formula  space group  case  method  unrelaxed formation energy E_f [eV]
Ba-Cd-Rh-Lu compound BaCdRhLu3  Pmma  neutral Lu monovacancy, Lu-rich conditions  ML-r²SCAN  2.22
Ti-Pd-Sn compound Ti3Pd12Sn  P4/mmm  neutral Sn monovacancy, Sn-rich conditions  ML-r²SCAN  2.37
iron aluminum carbide Fe3AlC  R-3m  neutral Fe monovacancy, Fe-rich conditions  ML-r²SCAN  1.54
Nb6Pd7  R-3m  neutral Pd vacancy, Pd-rich  ML-r²SCAN  2.47
lanthanum silver manganese sulfide La4Ag6MnS10  P-1  neutral Ag monovacancy, Ag-rich conditions  ML-r²SCAN  0.87
lutetium indium oxide Lu3InO6  R-3  neutral In monovacancy, In-rich conditions  ML-r²SCAN  10.4
CuPt3  Pm-3m  neutral Cu vacancy, Cu-rich  ML-r²SCAN  1.24
InSnSiAs  R3m  neutral As vacancy, As-rich  ML-r²SCAN  2.83
Ac3Ga2RhO9  P-3m1  neutral O vacancy, O-rich  ML-r²SCAN  4.71
scandium vanadium oxide ScVO4  I41/amd  neutral O monovacancy, O-rich conditions  ML-r²SCAN  5.7
chromium copper oxide Cr3Cu3O  Fd-3m  neutral Cr monovacancy, Cr-rich conditions  ML-r²SCAN  1.22
iron cobalt silicide Fe2CoSi  F-43m  neutral Co monovacancy, Co-rich conditions  ML-r²SCAN  1.44
zirconium oxide ZrO2  R-3  neutral O monovacancy, O-rich conditions  ML-r²SCAN  6.5
W2Si3  Cmcm  neutral W vacancy, W-rich  ML-r²SCAN  2.28
titanium copper germanide Ti2Cu9Ge  P4/mmm  neutral Ti monovacancy, Ti-rich conditions  ML-r²SCAN  2.01
Sc3RhN  Cmcm  neutral Rh vacancy, Rh-rich  ML-r²SCAN  3.04
C13H13NO3  P-1  neutral N vacancy, N-rich  ML-r²SCAN  5.7
Ru2Ga3  I4/mmm  neutral Ga vacancy, Ga-rich  ML-r²SCAN  2.03
ordered Cd0.75Mg0.25Te  P-43m  neutral Cd monovacancy, Cd-rich conditions  ML-r²SCAN+rVV10  3.46
YRu2Sb2  I4/mmm  neutral Y vacancy, Y-rich  ML-r²SCAN  3.09
alpha-Ca2P2O7  -  neutral O monovacancy, O-rich conditions  ML-r²SCAN  5.4
lutetium thallium oxide Lu3Tl5O12  Ia-3d  neutral Lu monovacancy, Lu-rich conditions  ML-r²SCAN  15.5
SrFe4P12  Im-3  neutral P vacancy, P-rich  ML-r²SCAN  3.15
strontium rhodium ruthenium oxide Sr6RhRu2O12  C2/m  neutral O monovacancy, O-rich conditions  ML-r²SCAN  4.07
PrRhSn  P-62m  neutral Pr vacancy, Pr-rich  ML-r²SCAN  4.05
Ca-Zn-Sn compound CaZnSn  Pnma  neutral Sn monovacancy, Sn-rich conditions  ML-r²SCAN  2.34
BaSrMg2Nb4Ni2O16  P3m1  neutral Nb monovacancy, Nb-rich conditions  ML-r²SCAN+U  18.4
yttrium scandium indium phosphide YScInP  F-43m  neutral Y monovacancy, Y-rich conditions  ML-r²SCAN  3.42
thallium palladium telluride TlPd2Te3  P-3m1  neutral Pd monovacancy, Pd-rich conditions  ML-r²SCAN  1.84
titanium molybdenum nitride Ti2Mo2N3  I4/mmm  neutral Mo monovacancy, Mo-rich conditions  ML-r²SCAN+rVV10  2.09
barium yttrium copper oxide Ba6YCu3O11  Cm  neutral Ba monovacancy, Ba-rich conditions  ML-r²SCAN+rVV10  8.3
sodium magnesium indium telluride NaMg3InTe5  P213  neutral Na monovacancy, Na-rich conditions  ML-r²SCAN  2.97